compound, space group, functional, remark, result
Cu(110)–monolayer antimonene interface, -, ML-r²SCAN+rVV10 with HSE06 band edges, this method failed a lab check, electron barrier 0.7 eV
Ca4CrCo2Si5, C2/m, ML-r2SCAN meta-GGA, -, plasma frequency 1.9 eV